Learned estimates of DFT results for real and hypothetical materials (not calculations):

When Rb6HBr3Cl2 (C2/m, #12) is calculated with ML-r²SCAN+rVV10, the electron effective mass is 0.7 m_e.

We ran ML-r²SCAN+U on Sr3HfAl4NiO13 (C2, #5) and found that its electron effective mass is 10 m_e.

When Al2(AsO4)(OH)3 (C2/m) is calculated with ML-r2SCAN, the electron effective mass is 0.5 m_e.

We ran ML-r²SCAN+rVV10 on Ca3GeSe2S2 (Cc, #9) and found that its electron effective mass is 0.4 m_e.

When BaZn3O4 (I-42m, #121) is calculated with ML-r2SCAN, the electron effective mass is 0.27 m_e.

When CaHgH16C13O4F (C2/m, #12) is calculated with ML-r²SCAN+rVV10, the electron effective mass is 3 m_e.

We ran ML-r²SCAN+rVV10 on Sr4GeF4 (C2/m, #12) and found that its electron effective mass is 0.7 m_e.

When Ca2EuSbI3 (P4/mmm, #123) is calculated with ML-r²SCAN+rVV10, the electron effective mass is 0.4 m_e.

When Sc2IrSe4Cl (C2/m, #12) is calculated with ML-r²SCAN+rVV10, the electron effective mass is 0.7 m_e.

When Be16B16S5O35 (P-1) is calculated with ML-r2SCAN, the electron effective mass is 1.2 m_e.

We ran ML-r2SCAN on Ba2B2RuF14 (Pc, #7) and found that its electron effective mass is 40 m_e.

We ran ML-r2SCAN on RuIn3 (P4_2/mnm, #136) and found that its electron effective mass is 0.8 m_e.

We ran ML-r2SCAN on SrSnTe2 (C2/m, #12) and found that its electron effective mass is 0.24 m_e.

We ran ML-r²SCAN+U+rVV10 on Rb2VCl5 (Fmm2, #42) and found that its electron effective mass is 18 m_e.

We ran ML-r2SCAN on MgGe(AsO4)2 (C2/m, #12) and found that its electron effective mass is 0.4 m_e.

When YMg3P3 (P-31m, #162) is calculated with ML-r²SCAN+rVV10, the electron effective mass is 0.5 m_e.

When Sr9HfTa2P2N8 (C2/c) is calculated with ML-r²SCAN, without spin-orbit coupling, over all directions, the electron effective mass is 0.9 m_e.

When Ca3Se4 (C2/m, #12) is calculated with ML-HSE06, the electron effective mass is 0.4 m_e.

When weberite Ca2Sb2O7 is calculated with ML-r2SCAN, the electron effective mass is 0.4 m_e.

We ran ML-r2SCAN on BeGeP2 (I-42d, #122) and found that its electron effective mass is 0.4 m_e.

When Rb2Pu2ThSe6 (C2/m, #12) is calculated with ML-r²SCAN+rVV10, the electron effective mass is 15 m_e.

We ran ML-r2SCAN on Li6Se2S (Pm, #6) and found that its electron effective mass is 0.5 m_e.

We ran ML-r2SCAN on GaAuSF (P1) and found that its electron effective mass is 0.4 m_e.

We ran ML-r2SCAN on Ba5Ag5AsP4 (P1) and found that its electron effective mass is 0.5 m_e.